Approximate values: calculated results with some random noise added.

Going by approximate r2SCAN meta-GGA, the unrelaxed interfacial separation energy per unit area for RuSi on an amorphous ZrO2 substrate (remark: a learned potential made the glass) should be about 2.52 J/m^2.
The entry for PbPt on amorphous HfSiO4 (remark: a learned potential made the glass) records the approximate r2SCAN meta-GGA unrelaxed interfacial separation energy per unit area as about 0.3 J/m^2.
Based on approximate r2SCAN meta-GGA, the unrelaxed interfacial separation energy per unit area for NiZr on amorphous HfSiO4 (remark: a learned potential made the glass) is estimated at 2.29 J/m^2.
Approximate r2SCAN+rVV10 | monolayer MoSe2 on Hf(0001) | unrelaxed separation energy per unit area | about 1.7 J/m^2
